| Crystal | Symmetry | System | Functional | Remark | Result |
|---|---|---|---|---|---|
| Zr12Ti8Bi11Ru | Amm2, orthorhombic | - | ML-r2SCAN meta-GGA | - | energy of formation -0.40 eV per atom |
| Sr3Nb2VGe3Te10 | R3 | - | ML-r2SCAN meta-GGA | - | resistivity at 300 K 203 μΩ cm |
| a-ZrO2 with a LuTa overlayer | - | - | ML-r2SCAN meta-GGA | a learned potential made the glass | unrelaxed work of separation 4.28 J/m² |
| Zr4Sc3Ge3Ir3Ru | Cm, monoclinic | - | ML-r2SCAN meta-GGA | - | bulk modulus 151 GPa |
| Y3AuS6 | P-1 | S and Y on each other's sites, charge: 0 | ML-r2SCAN+rVV10 | - | energy to exchange two nearby atoms 4.64 eV |
| Ge2Sb2Te5(0001) on a Ca2Si(001) substrate | - | - | ML-r2SCAN+rVV10 | this method failed a lab check | work of separation 0.94 J/m² |
| CaMg3Te3Se | P21/c | - | ML-HSE06 hybrid DFT | - | electronic permittivity 5.39 |
| MgNi4B4 | P42/n, tetragonal | - | ML-r2SCAN meta-GGA | - | estimated band gap 0.00 eV |
| ordered In0.75Al0.25P | P-43m, cubic | point defect In_i | ML-r2SCAN with HSE06 band edges | further charges may be stable | transition level above valence band (+1/0) 1.98 eV |
| In3PO4 | P63, hexagonal | point defect Sn_In | ML-HSE06 hybrid DFT | further charges may be stable | transition level above valence band (+1/0) 0.74 eV |
| Ag2CdSiSe3S | Cm, monoclinic | point defect Ni_Si | an ML model of the study of a defect (r2SCAN+rVV10, against HSE06's band edges) | further charges may be stable | defect's formation energy in mid-gap, under the growth that favours it 1.24 eV |
| P4/nmm SnO(001) on P-4m2 AlInP2(100) [zincblende (110)], fit 2 | - | - | ML-r2SCAN+rVV10 | this method failed a lab check | work of separation 0.47 J/m² |
| Rb2Se2 | P-62m, hexagonal | point defect N_Se | ML-r2SCAN+rVV10 with HSE06 band edges | further charges may be stable | transition level above valence band (0/-1) 1.88 eV |
| CaHg2O3 | P-1, triclinic | - | ML-r2SCANh | - | static permittivity 9.5 |
| β-AlGa0.75In0.25O3/β-Al0.75In0.5Ga0.75O3 interface on a (010) β-Al1.25In0.5Ga0.25O3 substrate | - | - | an ML model of a dielectric-dependent hybrid+SOC | this method failed a lab check | hole barrier from the first layer into the second -0.11 eV |
| amorphous Fe55B25Al20 | - | - | ML-r2SCAN meta-GGA | a learned potential made the glass | density 6.06 g/cm³ |
| lithium orthoniobate (Li3NbO4) | C2/m, monoclinic | - | ML-r2SCANh | - | estimated band gap 4.94 eV |
| Ni3MoWO9 | P-1 | - | ML-r2SCAN meta-GGA | without LO-TO splitting | top optical phonon 904 cm⁻¹ |
| LiHg2GaS4 | I-4 | - | ML-r2SCAN meta-GGA | - | shear modulus 18.8 GPa |
| Ta2NbRe(111) surface | Fm-3m, cubic | - | ML-r2SCAN meta-GGA | - | work function 3.73 eV |
| interface between Pt(001) and X1 oxyorthosilicate-structured La2SiO5(−101) | - | - | ML-r2SCAN+rVV10 | this method failed a lab check | work of separation 1.25 J/m² |
| Ca21Te19Os2Se6 | C2/m, monoclinic | - | ML-HSE06 hybrid DFT | - | electronic permittivity 6.55 |
| Ba3Al2Si3S12 | Ia-3d | Al on Si's site | ML-r2SCAN with HSE06 band edges | further charges may be stable | transition level above valence band (0/-1) 0.57 eV |
| BeAl2O4(100) on a tetragonal GeO2(100) substrate | - | - | ML-r2SCAN+rVV10 | this method failed a lab check | work of separation 1.28 J/m² |
| Sb4O3F(201) surface | Cmmm, orthorhombic | - | ML-r2SCAN meta-GGA | - | surface energy 0.06 J/m² |
| glassy Al-Ti-O (cation ratio Al:Ti = 89:11) | - | - | ML-r2SCAN meta-GGA | a learned potential made the glass | formation energy -3.11 eV/atom |
| Ac4Be3O9(100) surface | Aem2, orthorhombic | from the bulk band edges | ML-r2SCAN meta-GGA | - | ionization potential 4.57 eV |
| ScNi2Ga/ZnS(001) interface | - | - | ML-r2SCAN with HSE06 band edges | this method failed a lab check | electron barrier 0.82 eV |
| In3Bi8RhI4O32 | C2/m, monoclinic | - | ML-r2SCAN meta-GGA | - | mean electron mass 0.68 electron masses |
| Tl2PbZrS4 | C2/c, monoclinic | - | ML-DD-r2SCANH with spin-orbit coupling | - | estimated band gap 1.36 eV |
| β-Ga1.75In0.25O3/β-Ga0.75Al1.25O3 interface on a (001) β-AlIn0.25Ga0.75O3 substrate | - | - | an ML model of a dielectric-dependent hybrid+SOC | this method failed a lab check | hole barrier from the first layer into the second 0.22 eV |
| LiAg5F6 | C2/m, monoclinic | - | ML-HSE06 hybrid DFT | - | electronic permittivity 3.44 |